Estimated by a model fitted to DFT

baddeleyite-type HfO<sub>2</sub>, vanadium in an interstitial position next to Hf-site B | surrogate HSE | pairing energy (B<sub>Hf</sub> (q = 0) + vanadium<sub>i</sub> (q = +3) ⇌ (B<sub>Hf</sub>-vanadium<sub>i</sub>) (q = +3), energy released on pairing): 1.85 eV